Output of a DFT surrogate for materials that may not exist (not first-principles results):

CuAl3O2Te2 (space group Pmc2_1) was studied in ML-HSE, where its density equals 4.28 g cm⁻³.
Within ML-r²SCAN, Zn2Ni3Sn7Sb7Mo8 (space group Cmmm) is found to have a C44 of 68.4 GPa.